Compound; Symmetry; Functional; Density [g/cm^3]
monoclinic Re12W4Ta3Hf5; C2/m; ML-r²SCAN; 18.5
Ca15BeSnSi15As24P8; P1; ML-r2SCANh; 3.57
monoclinic Tc2CoNaO8; C2/m; ML-r2SCAN+U; 3.87
Y3Cu2; R-3; ML-r²SCAN; 5.49
orthorhombic VTi2C2; Cmcm; ML-r²SCAN; 5.07
tetragonal NbRb2SCl5; I4mm; ML-r2SCAN+rVV10; 3.18
RuIrZnSn; F-43m; ML-r²SCAN; 13.3
hexagonal V2TaSrO5; P63/mmc; ML-r²SCAN; 6.94
monoclinic PdCaLa3; Cm; ML-r²SCAN; 5.49
tetragonal Os2Ba3K3O14; I-4m2; ML-r²SCAN; 5.44
trigonal BaThCl6; P-31c; ML-r2SCAN+rVV10; 3.73
monoclinic Sr4Ni2Ge4Bi; C2/m; ML-r²SCAN; 5.86
CuGeWO5; Pnma; ML-r²SCAN; 6.38
Ba2ZnSi2; C2/m; ML-r²SCAN; 4.58
orthorhombic GaRbGeP3; P2221; ML-r2SCAN+rVV10; 3.65
hexagonal Sn3Ir2Sc3; P-62m; ML-r²SCAN; 9.2